{"formula": "As4NdY3", "sg": "#65", "xc": "ML-r2SCAN+rVV10", "C66 [GPa]": 42.8}
{"formula": "Ni5Ti6", "sg": "#71", "xc": "ML-r2SCAN", "C66 [GPa]": 53.8}
{"formula": "ScCoGa3", "sg": "Pnma", "xc": "ML-r2SCAN", "C66 [GPa]": 62.2}
{"formula": "Ag3Ca2Sn4Zn", "sg": "#115", "xc": "ML-r2SCAN", "C66 [GPa]": 19.5}
{"formula": "Ag3Ga2Zn7", "sg": "#10", "xc": "ML-r2SCAN", "C66 [GPa]": 28.2}
{"formula": "Pd5Au2Bi", "sg": "I4/mmm", "xc": "ML-r2SCAN", "C66 [GPa]": 34.0}
{"formula": "CuCo3Ge2S8", "sg": "Imm2", "xc": "ML-r2SCAN", "C66 [GPa]": 51.1}
{"formula": "HfSiSe4", "sg": "Cmc21", "xc": "ML-r2SCAN+rVV10", "C66 [GPa]": 17.7}
{"formula": "AlMn4Pd", "sg": "#8", "xc": "ML-r2SCAN+rVV10", "C66 [GPa]": 79.4}
{"formula": "As4CoPd9Sb2V2", "sg": "#119", "xc": "ML-r2SCAN", "C66 [GPa]": 55.1}
{"formula": "AgBa2S4", "sg": "#139", "xc": "ML-r2SCAN", "C66 [GPa]": 23.9}
{"formula": "I10IrNp6", "sg": "#2", "xc": "ML-r2SCAN+rVV10", "C66 [GPa]": 11.7}